Machine-learning estimates for known or invented materials (not calculations).

[ML-r2SCAN shifted to the HSE06 gap] Ba4Zr3O10 (No. 139): index of refraction at 589 nm for light polarized perpendicular to the c-axis = 2.0
[ML-r²SCAN] RhPdAu (No. 129): lowest plasmon energy = 18 eV
[ML-r²SCAN] Rb3InSb2O9 (No. 164): single-crystal elastic constant C12 = 80 GPa
[ML-r²SCAN] La3TaIn2Ga6Au4 (R3m): minimum unscreened plasma energy over polarizations = 1.9 eV
[ML-HSE] CaEuH2Cl2 (No. 217): estimated minimum direct band gap = 2.6 eV
[ML-r2SCAN+rVV10] RbSbP2S6 (Cmcm): Poisson coefficient = 0.27
[ML-r2SCAN shifted to the HSE06 gap] Al2TlInSe5 (No. 166): photon energy hν at the 1 per micron onset of direct absorption = 2.3 eV
[ML-r²SCAN] Ca2Fe4CuNi23Sn16 (I4/mmm): real part of the dielectric constant at a wavelength of 633 nm = -2
[ML-r2SCAN shifted to the HSE06 gap] NaTlO2 (No. 166): index of refraction n for 589 nm light = 2.3
[ML-r2SCAN with HSE06 band edges] barium magnesium fluoride (BaMgF4) (No. 36), Zn_F center, at the chemical potential limit most favorable to the defect (remark: further charges may be stable): formation energy at the VBM for charge state +2 = -5.5 eV
[ML-r2SCAN+rVV10] amorphous Ge7S50Se43 (remark: a learned potential made the glass): average bond distance = 2.23 Å
[ML-r2SCAN+rVV10 shifted to the HSE06 gap] Te34H30N2NiO12 (No. 2): index of refraction n for 589 nm light = 2.9